Output of a DFT surrogate (not first-principles results)

[ML-r²SCAN+rVV10, quasi-harmonic to first order] Cs8Si4Se9S3 (R3, rhombohedral): r²SCAN orientation-averaged coefficient of linear thermal expansion at room temperature = 25.9 ppm/K
[ML-r²SCAN, quasi-harmonic to first order] Ca5Lu4Ge10 (Cmmm, orthorhombic): r²SCAN orientation-averaged coefficient of linear thermal expansion at room temperature = 14.2 ppm/K
[ML-r²SCAN, quasi-harmonic to first order] PuSi2C (R-3m, rhombohedral): r²SCAN orientation-averaged coefficient of linear thermal expansion at room temperature = 7.4 ppm/K
[ML-r²SCAN, quasi-harmonic to first order] Sc8CuC4 (I4/m, tetragonal): r²SCAN orientation-averaged coefficient of linear thermal expansion at room temperature = 7.9 ppm/K
[ML-r2SCAN meta-GGA] SrYAg10 (Pmmm, orthorhombic): αV/3 at room temperature = 18.3 ppm/K
[ML-r²SCAN, quasi-harmonic to first order] Y2Al2Sn3 (C2/m, monoclinic): r²SCAN orientation-averaged coefficient of linear thermal expansion at room temperature = 12.8 ppm/K
[ML-r²SCAN, quasi-harmonic to first order] Al12Zn2Ag3Pt3Au12 (P4/mmm, tetragonal): r²SCAN orientation-averaged coefficient of linear thermal expansion at room temperature = 15.3 ppm/K
[ML-r2SCAN meta-GGA] Th4Co9Si3C3 (Cmcm, orthorhombic): αV/3 at room temperature = 8.6 ppm/K
[ML-r²SCAN, quasi-harmonic to first order] Zr2NbVSi2 (P-4m2, tetragonal): r²SCAN orientation-averaged coefficient of linear thermal expansion at room temperature = 6.5 ppm/K
[ML-r2SCAN meta-GGA] Sc4MgHf (P4/mmm, tetragonal): αV/3 at room temperature = 10.6 ppm/K
[ML-r²SCAN, quasi-harmonic to first order] Zr4AlC3 (P63/mmc, hexagonal): r²SCAN orientation-averaged coefficient of linear thermal expansion at room temperature = 6.3 ppm/K
[ML-r²SCAN, quasi-harmonic to first order] Sc4InSnN (P-1, triclinic): r²SCAN orientation-averaged coefficient of linear thermal expansion at room temperature = 10.5 ppm/K
[ML-r²SCAN, quasi-harmonic to first order] Cu3Ga (P63/mmc, hexagonal): r²SCAN orientation-averaged coefficient of linear thermal expansion at room temperature = 16.9 ppm/K
[ML-r2SCAN meta-GGA] V3B13Au3C2 (Cmmm, orthorhombic): αV/3 at room temperature = 6.8 ppm/K
[ML-r2SCAN meta-GGA] MnPd7 (Cmmm, orthorhombic): αV/3 at room temperature = 12.0 ppm/K
[ML-r2SCAN meta-GGA] Al2Si2O7 (P-1, triclinic): αV/3 at room temperature = 3.3 ppm/K
[ML-r²SCAN, quasi-harmonic to first order] KLa2TaO6 (P21/c, monoclinic): r²SCAN orientation-averaged coefficient of linear thermal expansion at room temperature = 9.9 ppm/K
[ML-r²SCAN, quasi-harmonic to first order] LaCuSb (P63/mmc): r²SCAN orientation-averaged coefficient of linear thermal expansion at room temperature = 12.2 ppm/K
[ML-r²SCAN+U] LuWO4 (P2/c, monoclinic): αV/3 at room temperature = 6.9 ppm/K
[ML-r²SCAN, quasi-harmonic to first order] MgCdSi2As4 (I-4, tetragonal): r²SCAN orientation-averaged coefficient of linear thermal expansion at room temperature = 5.4 ppm/K
[ML-r2SCAN meta-GGA] Ti3NiN (Cmcm): αV/3 at room temperature = 7.7 ppm/K
[ML-r²SCAN, quasi-harmonic to first order] BeIr6O12 (R3, rhombohedral): r²SCAN orientation-averaged coefficient of linear thermal expansion at room temperature = 4.4 ppm/K
[ML-r²SCAN, quasi-harmonic to first order] BaCaPr2O2Cl6 (Pmma, orthorhombic): r²SCAN orientation-averaged coefficient of linear thermal expansion at room temperature = 19.9 ppm/K
[ML-r²SCAN, quasi-harmonic to first order] Sr10Ca15Ge9Pb6 (P-1): r²SCAN orientation-averaged coefficient of linear thermal expansion at room temperature = 15.4 ppm/K
[ML-r²SCAN, quasi-harmonic to first order] Co4PtPd (P-4): r²SCAN orientation-averaged coefficient of linear thermal expansion at room temperature = 12.3 ppm/K
[ML-r²SCAN, quasi-harmonic to first order] HoTaO4 (C2/c, monoclinic): r²SCAN orientation-averaged coefficient of linear thermal expansion at room temperature = 8.4 ppm/K
[ML-r²SCAN, quasi-harmonic to first order] AgInCr4S8 (F-43m, cubic): r²SCAN orientation-averaged coefficient of linear thermal expansion at room temperature = 7.7 ppm/K
[ML-r²SCAN, quasi-harmonic to first order] Ca2TiO4 (Fd-3m, cubic): r²SCAN orientation-averaged coefficient of linear thermal expansion at room temperature = 7.9 ppm/K
[ML-r²SCAN, quasi-harmonic to first order] FrCs3Ca2Zn2F12 (Fm-3m, cubic): r²SCAN orientation-averaged coefficient of linear thermal expansion at room temperature = 20.1 ppm/K
[ML-r²SCAN, quasi-harmonic to first order] Cr2Rh (I4/mcm, tetragonal): r²SCAN orientation-averaged coefficient of linear thermal expansion at room temperature = 11.7 ppm/K
[ML-r2SCAN meta-GGA] Ba3Zr7Co2O19 (P4/mnc): αV/3 at room temperature = 8.9 ppm/K
[ML-r²SCAN+rVV10] Fe2AsS3 (P21, monoclinic): αV/3 at room temperature = 8.1 ppm/K